The ML-estimated a lattice parameter of C2LiMg (No. 187) is usually quoted as 3.889 Å.

Typical ML-estimated Poisson's ratio of NiHg3: 0.41